Neural-network predictions:

- body-centered cubic columbium, isolated Mn solute atom: ML-r2SCAN meta-GGA solution enthalpy referenced to the pure solute element 0.19 eV
- P6₃/mmc WS₂ (0001) deposited on P6₃mc InN (112̄0): ML-r2SCAN+rVV10 (remark: this method failed a lab check) separation work 0.44 J/m2
- single-layer WS₂ supported on NbSe₂: ML-r2SCAN+rVV10 work per unit area to rigidly separate the interface 0.30 J/m2
- SrZrSeO6 (space group P312), (0001) surface: ML-r2SCAN meta-GGA IP 4.91 eV